orthorhombic MoSe (No. 62) was studied in ML-r²SCAN, quasi-harmonic to first order, where its r²SCAN orientation-averaged coefficient of linear thermal expansion at 300 K equals 10.7 ppm/K.
Within ML-r²SCAN, quasi-harmonic to first order, HfTi3N4 (P-3m1) is found to have a r²SCAN orientation-averaged coefficient of linear thermal expansion at 300 K of 7.1 ppm/K.
cubic MgSe (No. 216) was studied in ML-r²SCAN, quasi-harmonic to first order, where its r²SCAN orientation-averaged coefficient of linear thermal expansion at 300 K equals 5.8 ppm/K.
Within ML-DFT-r2SCAN, hexagonal BaZnGe (No. 194) is found to have an average linear thermal expansivity at T = 300 K of 14.9 ppm/K.